At the ML-r2SCAN with HSE06 band edges level, ScGe on Si(111) (remark: this method failed a lab check) shows an n-SBH of 0.3 eV.
According to ML-r2SCAN with HSE06 band edges, the La₂Sn₅/silicon(110) contact, with segregated Al (remark: this method failed a lab check) has an n-SBH of 0.7 eV.
At the ML-r2SCAN with HSE06 band edges level, Hf2Au on Ga2AsP(001) (remark: this method failed a lab check) shows an n-SBH of 0.8 eV.
According to ML-r2SCAN with HSE06 band edges, the titanium trialuminide/silicon(111) contact (remark: this method failed a lab check) has an n-SBH of 0.4 eV.